# Approximate values from a learned model for real and hypothetical materials

AlSiSe3 (space group No. 162), F-on-Se substitution, in the growth that favours it most; ML-r²SCAN+rVV10 with HSE06 band edges (remark: further charges may be stable); formation energy with Fermi level in mid gap 1.66 eV
Sr3Nb2O8 (space group R-3m); ML-HSE; electronic permittivity 3.29
monoclinic Y2GeO5 (20-1)/cubic K2Se (110); ML-r²SCAN+rVV10 (remark: this method failed a lab check); work of separation 0.78 J/m²
P4/nmm AgLaOS(001) on Fm-3m SrS(100); ML-r²SCAN+rVV10 (remark: this method failed a lab check); work of separation 1.05 J/m²
(110)-oriented BiThNSe2 surface (space group No. 129), from the bulk band edges; ML-r²SCAN; ionization potential 4.91 eV
(010)-oriented Ca2FeAlS5 surface (space group No. 46); ML-r²SCAN; ionization potential 5.94 eV
PdSn4 on GaSb(001); ML-r²SCAN; interface energy 0.45 J/m²
gallium oxide (space group No. 12), Ni-on-Ga substitution, in the growth that favours it most; ML-r²SCAN with HSE06 band edges (remark: further charges may be stable); formation energy with Fermi level in mid gap 0.99 eV
VS2I2 (space group No. 2); ML-r²SCAN+rVV10; bulk modulus 19.9 GPa
a-Hf0.5Si0.5O1.45N0.36/GaSb heterojunction; ML-r²SCAN with hybrid band edges (remark: a learned potential made the glass; this method failed a lab check); electron barrier 2.57 eV
SrCaPb (space group No. 62); ML-r²SCAN; electronic permittivity 14.3
junction between CdSSe (93.75% Se) and In0.5625Ga0.4375As0.0625P0.9375 grown on InAs(110); ML-HSE06 with spin–orbit coupling (remark: this method failed a lab check); hole barrier from the first layer into the second -0.68 eV
CsHI2 (space group No. 140); ML-r²SCAN; energy of formation -0.92 eV per atom
BeTe (space group P63mc), Li on Be's site, in the growth that favours it most; ML-r²SCAN with HSE06 band edges (remark: further charges may be stable); formation energy with Fermi level in mid gap -0.25 eV
(100)-oriented melilite-type Y2Be2SiO7 surface; ML-r²SCAN; ionization potential 6.16 eV
Fe2Co5Si (space group P4/mmm), (001) surface; an ML model of the study of adsorption in HSE06 (starting from r²SCAN's structures); adsorption energy of CO by HSE06 -1.67 eV
Pd4Au2Al2Sb (space group No. 65); ML-r²SCAN; shear modulus 31.1 GPa
Tb2MnCu3Pt9 (space group No. 63); ML-r²SCAN; energy of formation -0.69 eV per atom
Hf19.9Y17.6O55N7.5 glass; ML-r²SCAN (remark: a learned potential made the glass); static dielectric constant 20.2
crystalline W3Ga/a-HfO2; ML-r²SCAN (remark: a learned potential made the glass); unrelaxed work of separation 2.42 J/m²
silicon-selenium-sulfur glass (6 at.% Si, 28 at.% Se and 66 at.% S); an ML model of a learned potential; density 2.51 g/cm³
(001)-oriented calcium hafnate surface (space group No. 62), from the bulk band edges; ML-HSE; ionization potential 7.00 eV
cubic Ag (110)/tetragonal Ca4P2O (110), lattice match 2; ML-r²SCAN+rVV10 (remark: this method failed a lab check); work of separation 1.17 J/m²
(11-20)-oriented ZnReO3 surface (space group No. 155); ML-r²SCAN; ionization potential 5.16 eV
BaPdS (space group No. 139), antisite S on the Pd sublattice; ML-HSE (remark: further charges may be stable); transition level above valence band (0/-1) 0.57 eV
germanium-tellurium-selenium glass (19 at.% Ge, 46 at.% Te and 35 at.% Se); ML-r²SCAN+rVV10 (remark: a learned potential made the glass); formation energy -0.03 eV/atom
Cd0.25Mg0.75Se0.75Te0.25/CdSe on GaSb(001); ML-HSE06 with spin–orbit coupling (remark: this method failed a lab check); electron barrier from the first layer into the second -0.94 eV
ZnMgPN3 (space group No. 9); ML-r²SCAN; electronic permittivity by r2SCAN 4.47
Sc4As2Se3 (space group P-1); ML-r²SCAN+rVV10; estimated band gap 0.09 eV
arsenic-tellurium-selenium glass (47 at.% As, 40 at.% Te and 13 at.% Se); an ML model of a learned potential; density 5.09 g/cm³
Ca3MgSc3Se8 (space group No. 166); ML-r²SCAN; energy of formation -2.01 eV per atom
Hf19.3Si11.5La3O66.2 glass; ML-r²SCAN with HSE06's shift (remark: a learned potential made the glass; this method failed a lab check); estimated Tauc gap 5.85 eV